# Properties predicted by machine learning for materials that may not exist

Compound; Space group; Functional; Reflectivity for light of wavelength 550 nm [%]
Rh3Au4Zn2In2; P-3m1, No. 164; ML-DFT-r2SCAN; 54
Ta7InMn2; I4/mmm, No. 139; ML-DFT-r2SCAN; 57
Hf2AlRu5B2; P4/mbm; ML-DFT-r2SCAN; 45
IrAl6Ge2; P-62m, No. 189; ML-DFT-r2SCAN; 62
LaRhPt2; R-3m; ML-DFT-r2SCAN; 60
LaIr3P2; C2/m, No. 12; ML-DFT-r2SCAN; 48
YNbGe; P4/nmm, No. 129; ML-DFT-r2SCAN; 50
Nd6Mg23; Fm-3m; ML-DFT-r2SCAN; 68
Ge5Ni4P4; I4/m, No. 87; ML-DFT-r2SCAN; 58
LaPd2SnAs; P4/nmm, No. 129; ML-DFT-r2SCAN; 46
V3AsTe3; P6_3/m, No. 176; ML-DFT-r2SCAN; 38
AlC; P3m1, No. 156; ML-r2SCAN+rVV10; 24